Neural-network predictions for known or invented materials (not calculations)

Q: What does ML-HSE06 with spin–orbit coupling give for an InAs0.75Sb0.25/Al0.4375Ga0.5625Sb heterostructure (substrate: GaP(001)) (remark: this method failed a lab check)?
A: The electron barrier from the first layer into the second is 0.5 eV.

Q: What does ML-r2SCAN with hybrid band edges give for GaN with an amorphous Al0.9Ho0.1O1.5 overlayer (remark: a learned potential made the glass; this method failed a lab check; 4f levels left out)?
A: The electron barrier is 2.5 eV.

Task: estimate the ML-PBEsol with spin–orbit coupling result for Zr2Si3S (Cmcm).
Answer: resistivity at 300 K 23 μΩ cm

Task: estimate the ML model of the study of adsorption in HSE06+D4 (starting from r2SCAN's structures) result for the (1 0 0) surface plane of Au8ReIn6Sc3Si9 (Imm2).
Answer: adsorption energy of H by HSE06+D4 -0.4 eV

Q: What does ML-r2SCAN meta-GGA give for amorphous Ge25Te58Se17 (remark: a learned potential made the glass)?
A: The static dielectric constant is 21.

Task: estimate the ML-HSE06 hybrid DFT result for CdCs4SbAs (R3m).
Answer: estimated band gap 1.2 eV

Q: What does ML-r2SCAN+rVV10 with HSE06 band edges give for strontium incorporated on the silver sublattice in AgTlTe (Pnma) (in the growth that favours it most) (remark: further charges may be stable)?
A: The formation energy with Fermi level in mid gap is 1.5 eV.

Task: estimate the ML-r2SCAN meta-GGA result for W2Ni2GaMnZrY (R3m).
Answer: plasma frequency 2.2 eV